Estimated by a model fitted to DFT

According to ML-predicted HSE06, substitutional N on the Si sublattice next to a S atom occupying a C site in 4H-SiC (remark: shallow levels aren't counted) has a +3/+2 charge-state transition energy above the VBM of 0.24 eV.

According to estimated HSE06, N on O's site next to a vacancy of O in monoclinic HfO2 (P21/c) (remark: shallow levels aren't counted) has a position of the 0/-1 level above the VBM of 4.38 eV.

According to ML-HSE06, the V_Al-V_Al pair in wurtzite AlN (P63mc) (remark: shallow levels aren't counted) has a thermodynamic charge transition level (0/-1) from the valence band of 2.09 eV.

According to ML-estimated HSE06, a complex of hafnium replacing an aluminum atom and a Re_Al substitution in α-Al2O3 (remark: shallow levels aren't counted) has a 0/-1 level, VBM-referenced of 6.47 eV.

According to ML-predicted HSE06, the 1NN complex of C at an interstitial site with the Zr monovacancy in monoclinic ZrO2 (P21/c) (remark: shallow levels aren't counted) has a -3/-4 thermodynamic level (from VBM) of 4.51 eV.

According to surrogate HSE06, F at an O site paired with a Na interstitial in HfZrO4 (Pc) (an ordered alloy) (remark: shallow levels aren't counted) has a E(0/-2) − E_VBM of 5.23 eV.

According to estimated HSE06, the Ni_Y-Sn_Y pair in cubic Y2O3 (Ia-3) (remark: shallow levels aren't counted) has an energy of the 0/-2 transition above the valence band top of 4.1 eV.